Formula & Symmetry & Theory & ΔH_f [eV atom⁻¹] \\
\hline
KLiHfTe3 & P2_1/m & ML-r²SCAN+rVV10 & -1.2 \\
Ag2CdP8 & P2_1/c & ML-r²SCAN+rVV10 & -0.1 \\